Estimates for ideal, clean interfaces

Pbcn Mo2C(010) on P-3m1 CaCd2Sb2(0001) was studied in ML-r2SCAN+rVV10 (remark: this method failed a lab check: work of separation), where its ideal work of separation equals 2 J/m2.

hexagonal MgB₂(0001) on top of cubic Au(111) was studied in ML-r2SCAN+rVV10, where its ideal work of separation equals 2.81 J/m2.

hexagonal NdGa₂(101̄1) on top of cubic CsPbBr₃(110) was studied in ML-r2SCAN+rVV10 (remark: this method failed a lab check: work of separation), where its ideal work of separation equals 0.88 J/m2.

Within ML-r2SCAN+rVV10, W(111) [Im3̄m] on top of trigonal CaCd₂P₂(0001) (remark: this method failed a lab check: work of separation) is found to have an ideal work of separation of 3.26 J/m2.

Within ML-r2SCAN+rVV10, Pm-3m Ni3Si(111) on Fm-3m CaF2(111) (remark: this method failed a lab check: work of separation) is found to have an ideal work of separation of 0.48 J/m2.

cubic Cu₃Au(100) on top of cubic Ca₂Ta₂O₇(100) was studied in ML-r2SCAN+rVV10 (remark: this method failed a lab check: work of separation), where its ideal work of separation equals 0.95 J/m2.

Within ML-r2SCAN+rVV10, cubic KZnF₃(110) on top of tetragonal Rb₂HgO₂(001) is found to have an ideal work of separation of 0.27 J/m2.

W(110) [Im3̄m] on top of tetragonal Hf₃Si₂(111) was studied in ML-r2SCAN+rVV10, where its ideal work of separation equals 4.74 J/m2.